C3H6N4O5 [P2_1/c] by ML-r2SCAN+rVV10 -> hole mass 10.8 m_e
As1 Ga1 V6(211) slab [Pm-3] by ML-r2SCAN meta-GGA -> work function 4.03 eV
monolayer Bi2Te3 on VS2 by ML-r2SCAN+rVV10 with HSE06 band edges (remark: this method failed a lab check) -> electron barrier 0.26 eV
Li4 Nb1 O12 Ta3 [R3], point defect Zn_Ta by ML-HSE06 hybrid DFT (remark: further charges may be stable) -> transition level above valence band (0/-1) 1.29 eV
TiGeO4 [I41/a], Ge on Ti's site, in the growth that favours it most by ML-r2SCAN with HSE06 band edges (remark: further charges may be stable) -> formation energy with Fermi level in mid gap 0.57 eV
amorphous Ni63Fe22Zr15 by ML-r2SCAN meta-GGA (remark: a learned potential made the glass) -> density 8.31 g/cm³
Hg2O(NO3) [P21/c], La on Hg's site, in the growth that favours it most by ML-r2SCAN with HSE06 band edges (remark: further charges may be stable) -> formation energy with Fermi level in mid gap 1.47 eV
LaNd2Y3Sc6O18 [R3m] by ML-HSE06 hybrid DFT -> electronic permittivity 4.09